Estimated by a model fitted to DFT

compound  functional  remark  work of separation [J/m²]
WC(10-10) deposited on ZnAs(001)  surrogate r²SCAN+rVV10  this method failed a lab check: work of separation  1.63
V3Si(100) deposited on Mg(10-10)  surrogate r²SCAN+rVV10  -  2.19
Ni3Si(100) deposited on ScAs(100)  surrogate r²SCAN+rVV10  -  3.07
Cd(10-10) deposited on CoGa(110)  surrogate r²SCAN+rVV10  -  1.94
NbP(001) deposited on La2O2S(0001)  surrogate r²SCAN+rVV10  this method failed a lab check: work of separation  2.08
SiTe2(0001) deposited on ScNi2(111)  surrogate r²SCAN+rVV10  -  2.78
P63/mmc AlTi4N3(0001) on P-3m1 Ge2As2Te5(0001)  surrogate r²SCAN+rVV10  this method failed a lab check: work of separation  2.41
hexagonal Co(0001) deposited on ScGe(111)  surrogate r²SCAN+rVV10  -  2.95
TbAs(100) deposited on LiBr(100)  surrogate r²SCAN+rVV10  this method failed a lab check: work of separation  0.37
YMg(100) deposited on YIr2(100)  surrogate r²SCAN+rVV10  -  3.87
hexagonal YSi2(10-10) deposited on OsAl2(101)  surrogate r²SCAN+rVV10  this method failed a lab check: work of separation  3.01
BaZnO2(01-12) deposited on InP(110)  surrogate r²SCAN+rVV10  -  1.12
ZrSi2(021) deposited on Cr2AlC(0001)  surrogate r²SCAN+rVV10  -  4.4
Tc(0001) deposited on BaMoO3(100)  surrogate r²SCAN+rVV10  -  2.83
CuAu(101) deposited on Ag3Sn(021)  surrogate r²SCAN+rVV10  -  1.95
Pt(111) deposited on K(110)  surrogate r²SCAN+rVV10  -  1.7